However they are worded, all statements below give machine-learned estimates of the named method's results, not calculations or measurements. Some random noise has been added.

If you need the work of separation (relaxed separated slabs minus the joined interface, per unit area, with the impurity on its preferred side) for the Cr(110)/CaF2(111) (fluorite structure) boundary decorated with Zr at a coverage of 0.50 ML (remark: this method failed a lab check: a work of adhesion's change between two substrates), ML-estimated r2SCAN+rVV10 gives about 1.0 J/m².
In this work, the relaxed work of separation (impurity left on the energetically preferred surface) for a layer of V(110) on a substrate of TiO2(100) (rutile structure) with 1/4 ML of Zr sandwiched between them (remark: this method failed a lab check: a work of adhesion's change between two substrates) at the ML-estimated r2SCAN+rVV10 level is 3.0 J/m2.
The relaxed work of separation (impurity left on the energetically preferred surface) for the Mo(110)/CoSi(110) (FeSi structure) interface with Mn at 11.1 atoms per nm² (remark: not checked against measurements), according to ML-estimated r2SCAN, is about 4.5 J/m2.
Result for the Ta(110)/MgO(110) (rock salt structure) interface with Si impurities at 1.3e15 cm⁻² (remark: not checked against measurements), ML-estimated r2SCAN level, work of separation (relaxed, with the impurity staying on whichever surface gives the lower energy): about 1.5 J/m².
For C49-type TiSi2(001) coated with TiN(001), with Zr impurities at 8.4e14 cm⁻² at the boundary (remark: this method has passed no lab check, and failed one on pairs that react), we find the ML-estimated r2SCAN+rVV10 relaxed adhesion energy (work per area to split the interface, minimized over which surface keeps the impurity) to be 2.5 J/m².
The ML-estimated r2SCAN prediction for the impurity-modified work of separation of the Al(111)/ε-TaN-type TaN(11-20) interface with O at 0.72 monolayer coverage (remark: not checked against measurements) is 1.5 J/m².
The relaxed adhesion energy (work per area to split the interface, minimized over which surface keeps the impurity) for the Zr(0001)/Hf-ended aluminium diboride-type HfB2(0001) junction incorporating 10.1 atoms of N per square nanometre (remark: this method has passed no lab check, and failed one on pairs that react), according to ML-estimated r2SCAN+rVV10, is 4.4 J/m².
Estimated interfacial work of separation for an interface holding O at an areal density of 10.7 nm^-2 between Al(111) and HfSi2(101) (C49 structure) (remark: this method has passed no lab check, and failed one on pairs that react) (ML-estimated r2SCAN+rVV10): 0.8 J/m2.
The ML-estimated r2SCAN+rVV10 functional places the impurity-modified work of separation for the interface between In(101) and Al-ended 211 MAX-type Ti2AlN(0001) containing 8.7 atoms/nm² of Mg (remark: this method has passed no lab check, and failed one on pairs that react) at 1.5 J/m².
The ML-estimated r2SCAN prediction for the relaxed adhesion energy (work per area to split the interface, minimized over which surface keeps the impurity) of the Cu(111)-on-zircon-type HfSiO4(100) interface carrying N at a dose of 6.4e14 cm^-2 (remark: not checked against measurements) is 0.1 J/m².
The entry for Al3Sc(111) deposited over N at 0.31 monolayer coverage on Zr-ended aluminium diboride-type ZrB2(0001) (remark: not checked against measurements) records the ML-estimated r2SCAN work of adhesion (energy per area to part the interface into relaxed surfaces, leaving the impurity where the energy is lower) as about 2.90 J/m2.
